{"compound": "monoclinic B₂SeS₂", "space_group": "P2₁/c", "method": "ML-HSE06", "estimated bandgap energy [eV]": 2.91}